formula & space group & method & shear modulus [GPa] \\
\hline
tetragonal ZrAgSeS & P4$_2$/mmc & ML-r2SCAN & 30.6 \\
triclinic NaTl$_2$MoSe$_2$O$_2$F$_{10}$ & P$\bar{1}$ & ML-r2SCAN+U & 6.7 \\
Sc18TaSe4S16 & Cm & ML-r2SCAN & 59 \\
triclinic K$_5$RbAg$_3$H$_6$C$_6$N$_9$ & P$\bar{1}$ & ML-r2SCAN & 7.8 \\